Estimates, from a fitted model

Columns: ML-estimated bandgap [eV]; ML-estimated heat of formation [eV/atom]
Sn0.99Si0.01Se = 0.89, -0.45
Ba2InEu0.96Tb0.04Se5 = 1.85, -1.80
In2Bi3Se7F = 0.92, -0.62
Ga0.0024Si0.0566Ge0.926Sn0.015 = 0.69, -0.01
Cd0.47Hg0.53Se = 0.70, -0.45
SnSe0.99Te0.01 = 0.86, -0.44
K3AlSb2 = 1.21, -0.54
Rb2Al2B6O13 = 6.55, -2.82
Bi3B2Se3I3Br6 = 1.68, -0.48
Nb2Ge2O7 [Fd-3m] = 2.42, -2.30
Ge0.13Pb0.9Se0.87S0.1 = 0.34, -0.45
LiBiSeS = 0.48, -0.76
BrNa3O11Sb4Sr = 3.42, -1.95
Ba1.812H2.618Br0.95I0.05 [P-3m1] = 3.03, -1.20
GaAs0.9Bi0.1 = 0.82, -0.36
RbNb4Br11 = 0.69, -1.26
Ba7Sn4.45Ge0.55S15 = 2.44, -1.56
KCeW2O8 = 3.11, -2.73
Ba2Rb2HfSe5 = 2.40, -1.86
P2I4O13 = 3.50, -1.09
Mn0.52Ga0.48P0.7S0.3 = 1.28, -0.61
Sr3Co2(SbO4)4 = 2.35, -2.08
Li5BSe4 = 3.30, -1.08
Rb2PbF6 = 5.24, -2.57